Surrogate-model predictions

Calculations on a vacant nitrogen site beside a silicon atom occupying a gallium site in alpha-GaN with estimated HSE06 yield a binding energy associated with Si_Ga(+1) + v_N(+3) → Si_Ga–v_N(+4) of -1.58 eV.
With ML-predicted r2SCAN, we obtain for the Br interstitial with charge -1 in rutile GeO2 a hopping barrier for long-range diffusion of 0.45 eV.
With surrogate HSE06, we obtain for a nearest-neighbor pair of Si substituting for Ge and P in place of one Ge atom in SiGe, ordered as zinc blende (the real alloy is random) a binding energy, neutral complex from neutral partners of -0.02 eV.
With ML-estimated HSE06, we obtain for the nearest-neighbour configuration of Lu on the Hf sublattice and the Se_O substitutional defect in monoclinic HfO2 a pair binding energy at total charge +5 of 1.71 eV.
Calculations on mobile interstitial Ga in the -1 charge state in zinc-blende AlAs with surrogate HSE06 yield an activation energy for migration of 1.05 eV.
With estimated HSE06, we obtain for a nickel atom at an interstitial site paired with interstitial silicon in diamond cubic Si (Fd-3m) (remark: shallow levels aren't counted) a transition level below conduction band (0/-1) of 0.1 eV.
With ML-predicted HSE06, we obtain for a nearest-neighbor pair of silicon in place of one scandium atom and lanthanum substituting for scandium in cubic Sc2O3 (Ia-3) (remark: shallow levels aren't counted) a position of the +1/-1 level above the VBM of 4.96 eV.
With ML-estimated HSE06, we obtain for Ca in place of one Al atom beside As replacing a N atom in wurtzite AlN a binding energy (positive if they attract) (between neutral defects) of 1.04 eV.